Estimates for ideal, clean interfaces

Crystal	Theory	Remark	Work of separation [J/m²]
RuSb2(010)/CuAlS2(110) interface	ML-estimated r²SCAN+rVV10	-	0.65
Fm-3m Yb(111) on Fm-3m ZrC(100)	ML-estimated r²SCAN+rVV10	-	1.98
Co2AlSi2(0001)/Mo2N(101) interface	ML-estimated r²SCAN+rVV10	-	4.51
Pd3Te2(110)/HfIr3(100) interface	ML-estimated r²SCAN+rVV10	-	3.68
TiSi2(001) (Cmcm)/MgAl2C2(10-11) interface	ML-estimated r²SCAN+rVV10	this method failed a lab check: work of separation	1.81
P42/mnm V8N(100) on P4/mmm MnPd(001)	ML-estimated r²SCAN+rVV10	-	4.56
YPt3(100)/WSi2(101) interface	ML-estimated r²SCAN+rVV10	-	4.45
Mo(110)/Ni2Si(101) interface	ML-estimated r²SCAN+rVV10	-	4.6
AlB2(0001)/Nb(110) interface	ML-estimated r²SCAN+rVV10	-	5.99
NiF2(110)/DyNiSb(100) interface	ML-estimated r²SCAN+rVV10	-	1.3
YMg(110)/CoSi2(111) interface	ML-estimated r²SCAN+rVV10	-	3.01
LaS(100)/PbF2(111) interface	ML-estimated r²SCAN+rVV10	this method failed a lab check: work of separation	0.97
hexagonal Co(0001)/SrAgP(0001) interface	ML-estimated r²SCAN+rVV10	this method failed a lab check: work of separation	2.26
Pm-3n W(100) on P41212 SiO2(100)	ML-estimated r²SCAN+rVV10	this method failed a lab check: work of separation	2.78
Pm-3n Nb3Sn(110) on P6/mmm LaGa2(0001)	ML-estimated r²SCAN+rVV10	-	3.9
Bi2O2S(011)/RbLaO2(0001) interface	ML-estimated r²SCAN+rVV10	-	0.65
TmTl(111)/PtIn2(110) interface	ML-estimated r²SCAN+rVV10	-	2.15
I-42d AgGaSe2(110) on Fm-3m CaSe(100)	ML-estimated r²SCAN+rVV10	-	0.51
NiS(11-20)/WB2(10-12) interface	ML-estimated r²SCAN+rVV10	-	2.34
WC(10-11)/HfSi(110) interface	ML-estimated r²SCAN+rVV10	-	3.57
CuZn(110)/Y2SiO5(001) interface	ML-estimated r²SCAN+rVV10	this method failed a lab check: a work of adhesion's change between two substrates	0.87
R-3m Ti5Al2C3(0001) on P-3m1 MgBe2N2(0001)	ML-estimated r²SCAN+rVV10	this method failed a lab check: work of separation	3.34
Pt(001)/baddeleyite-structured ZrO2(111) interface	ML-estimated r²SCAN+rVV10	this method failed a lab check: a work of adhesion's change between two substrates	1.34
LaPt2(111)/Li2O(111) interface	ML-estimated r²SCAN+rVV10	this method failed a lab check: work of separation	1.36